Machine-learning estimates, not calculations

ML-estimated hybrid DFT (HSE06) run on beta-Ga2O3 in C2/m, K on Ga's site next to Sc on Ga's site (remark: shallow levels aren't counted) finished: charge-state transition level (+2/+1) referenced to the VBM = 0.37 eV
ML-predicted hybrid DFT (HSE06) run on 2H-S2W in P6_3/mmc, Zn-vacancy pair (Zn(W)–Va(S)) finished: complex binding energy for Zn(W)× + Va(S)× ⇌ (Zn(W)–Va(S))× (positive means attraction) = 1.31 eV